Surrogate-model predictions

## monoclinic hafnium dioxide (P2_1/c, no. 14), iron replacing hafnium neighboring lanthanum replacing hafnium (FeHf–LaHf)
estimated HSE06 results
remark: shallow levels aren't counted
transition level below conduction band (+1/0): 5.08 eV

## diamond cubic elemental silicon (Fd-3m, no. 227), substitutional sulfur impurity neighboring the manganese interstitial (S_{Si}–Mn_{i})
ML-HSE06 results
remark: shallow levels aren't counted
transition level below conduction band (+2/+1): 1.02 eV